Crystal & Theory & Remark & VBO (film relative to the substrate) [eV] \\
\hline
Na2S5(011) [Pnma] on top of BaMg2Bi2(10-11) [P-3m1], coincidence cell 3 & ML-r²SCAN+rVV10 with HSE06 band edges & - & -2.3 \\
La2O2Se(0001) [P-3m1] on top of Pr2O2Te(103) [I4/mmm] & ML-r²SCAN+rVV10 with HSE06 band edges & 4f levels left out & -0.9 \\
Fd-3m C(100) on P21/c La2SiO5(10-1) & ML-r²SCAN+rVV10 with HSE06 band edges & - & 1.8 \\
Fd-3m MgIn2S4(100) on P31c Si3N4(10-10), fit 2 & ML-r²SCAN+rVV10 with HSE06 band edges & - & 0.1 \\
Ba2Bi2O5(100) [P21/c] on top of C(111) [Fd-3m] & ML-r²SCAN+rVV10 with HSE06 band edges & - & 0.5 \\
Cu2MgSiS4(010) [Pmn21] on top of AgInTe2(001) [I-42d] & ML-r²SCAN+rVV10 with HSE06 band edges & - & -0.5 \\
NaBr(110) [Fm-3m] on top of SrS2(001) [I4/mcm], coincidence cell 2 & ML-r²SCAN+rVV10 with HSE06 band edges & - & -1.8 \\
PtF4(100) [Fdd2] on top of GeO2(100) [P42/mnm] & ML-r²SCAN+rVV10 with HSE06 band edges & - & 0.2 \\
P-3m1 Mg3Sb2(0001) on F-43m ZnS(111)B, fit 2 & ML-r²SCAN+rVV10 with HSE06 band edges & - & 2.0 \\
La2SiO5(100) [P21/c] on top of CuGaSe2(110) [I-42d] & ML-r²SCAN+rVV10 with HSE06 band edges & - & -2.6 \\
ZnSiO3(110) [C2/c] on top of BaSb2O6(10-11) [P-31m] & ML-r²SCAN+rVV10 with HSE06 band edges & - & 0.3 \\
Zr2N2S(0001) [P63/mmc] on top of BeS(111)B [F-43m] & ML-r²SCAN+rVV10 with HSE06 band edges & - & 0.7 \\
MoS2(0001) [R3m] on top of SnSe(010) [Cmcm], coincidence cell 2 & ML-r²SCAN+rVV10 with HSE06 band edges & - & -1.0 \\
LaOF(100) [P4/nmm] on top of ZnGa2Te4(100) [I-4] & ML-r²SCAN+rVV10 with HSE06 band edges & - & -0.6 \\
Mg2SiO4(101) [Pnma] on top of GeTe(100) [Fm-3m] & ML-r²SCAN+rVV10 with HSE06 band edges & - & -3.5 \\
InSbS3(001) [Pnma] on top of CoF2(100) [P42/mnm], coincidence cell 2 & ML-r²SCAN+rVV10 with HSE06 band edges & - & 0.9 \\